Calculated results with some random noise added

## o-HfO2 in Pca21, #29, Al_Hf-Ti_Hf
approximate HSE06 results
transition level above valence band (-2/-3): 5.15 eV